# A fitted model's guesses for possibly hypothetical materials (not calculations)

We ran ML-DFT (r2SCAN) on a neutral palladium vacancy (V(Pd)) in PdGa2Se4 (space group P42/mnm) (μ_Pd at the Pd-rich limit) and found that its E_f is 1.96 eV.

We ran ML-r²SCAN+rVV10 on a neutral antimony vacancy (V(Sb)) in RbSbTe2 (space group P-1) (μ_Sb at the Sb-rich limit) and found that its E_f is 1.65 eV.